Surrogate-model predictions

With ML-estimated r2SCAN, we obtain for C substituting O and migrating via a O vacancy with charge +2 in β-Ga2O3 a migration enthalpy of 2.32 eV.

Calculations on Co on interstitial sites in charge state +2 in HfO2 (polar orthorhombic) with ML-r2SCAN yield a hopping barrier for long-range diffusion of 2.63 eV.

Calculations on the Sb_Zr-V_Zr complex in monoclinic ZrO2 with ML-HSE06 yield a defect-pair binding energy for Sb_Zr(+1) + v_Zr(-1) → Sb_Zr–v_Zr(0) of 0.51 eV.

Calculations on a single P atom replacing C as a nearest neighbour of Re occupying one C site in diamond with estimated HSE06 (remark: shallow levels aren't counted) yield a depth of the +3/+2 level below the CBM of 4.1 eV.

With ML-estimated HSE06, we obtain for Mn interstitial, q = +2 in ZnTe (space group F-43m) (zinc-blende) a migration barrier of 0.65 eV.

With ML-estimated HSE06, we obtain for one K atom in an interstitial position as a nearest neighbour of Sb substituting for Ge in rutile GeO2 (remark: shallow levels aren't counted) a ε(+2/0) measured down from the conduction band edge of 0.06 eV.

Calculations on Fe occupying one Si site next to the C_O substitutional defect in quartz (SiO2) (space group P3221) with estimated HSE06 (remark: shallow levels aren't counted) yield a transition level above valence band (+1/0) of 3.63 eV.

With ML-estimated HSE06, we obtain for a Cl_Ge substitution paired with an extra, interstitial O atom in germanium a binding energy (positive if they attract) (between neutral defects) of 0.78 eV.

With estimated HSE06, we obtain for the 1NN complex of C substituting for O with a single Sc atom replacing Si in Si2N2O (space group Cmc21) (remark: shallow levels aren't counted) a (0/-1) level measured from the valence band maximum of 2.54 eV.

Calculations on interstitially diffusing Cr with charge +2 in SiGe, ordered as zinc blende (the real alloy is random) with ML-predicted HSE06 yield a migration barrier of 0.77 eV.

With ML-HSE06, we obtain for substitutional Cd on the Al sublattice next to a Ta atom occupying an Al site in alpha-Al2O3 (space group R-3c) a defect-pair binding energy for Cd_Al(-1) + Ta_Al(-1) → Cd_Al–Ta_Al(-2) of -0.03 eV.

With ML-HSE06, we obtain for the La_Cu-F_i complex in cuprite Cu2O a charge-conserving binding energy for La_Cu(0) + F_i(-1) → La_Cu–F_i(-1) of 0.8 eV.